ML-r²SCAN predicts that RbI (space group P3221) has an electronic part of the relative permittivity at the r²SCAN level of 2.75.